Formula; Symmetry; Functional; Result
Ca7In3; Immm; ML-r²SCAN; bulk over shear modulus 1.48
Ge8H10Br3SbTi; P-1; ML-r2SCAN+rVV10 shifted to the HSE06 gap; efficiency of an ideal solar cell 0.5 μm thick by direct absorption 25.0 %
NaScSi2O6; C2/c; ML-r²SCAN; electronic polarisability 10.8 Å³ per formula unit
TiV2Pt9; P4/mmm; ML-r²SCAN; spin polarisation of current 13 %